Li2Si2O5 in P21/c, no. 14, Si monovacancy (VSi); ML-r2SCAN with HSE06 band edges (remark: further charges may be stable); transition level ε(0/-1) measured from the VBM: 2.86 eV
Nb5Ca2Te2 in P4/mmm, no. 123; ML-r2SCAN+rVV10; K0: 67 GPa
In3Ag11Ge5O20 in I-4, no. 82; ML-r2SCAN+U; formation energy per atom: -1.14 eV per atom
Rb5AuBr4 in P63/m; ML-r2SCAN+rVV10; mh: 3.5 m_0
hexagonal Mg3BN3, H interstitial (H_i); an ML model of the study of a defect (r2SCAN, against HSE06's band edges) (remark: further charges may be stable); ΔEf of the defect at midgap under optimal growth conditions for its formation: 0.33 eV
MgGa2S4 (2L); ML-r2SCAN+rVV10 (remark: this method failed a lab check); ideal work of separation: 0.253 J/m²
AgAu5Zn6 in Immm, no. 71; ML-r²SCAN; plasma frequency: 8.53 eV
crystalline VWC2 on amorphous HfO2; ML-r²SCAN (remark: a learned potential made the glass; this method failed a lab check); eWF: 4.39 eV